Nb-Mg-Au compound Nb₄MgAu₅ [P31m] by ML-r²SCAN => unscreened plasma frequency 4.81 eV
La-Sn compound LaSn₇ [Fm3̄m] by ML-r²SCAN => unscreened plasma frequency 6.46 eV
MgRh4Cr5 [P4/mmm] by ML-r²SCAN => unscreened plasma frequency 3.39 eV
Ag-Bi compound Ag₅Bi₄ [I4/mmm] by ML-r²SCAN => unscreened plasma frequency 5.33 eV
niobium aluminum copper boride (Nb₁₅Al₃Cu₂B₂₀) [P1̄] by ML-r²SCAN => unscreened plasma frequency 2.69 eV
NaCl-type chromium monocarbide by ML-r²SCAN => unscreened plasma frequency 6.65 eV
Pd-Sn-Bi compound Pd₉SnBi₂ [P4/mmm] by ML-r²SCAN => unscreened plasma frequency 3.41 eV
Ca2Pt3Hf9 [C2/c] by ML-r²SCAN => unscreened plasma frequency 1.93 eV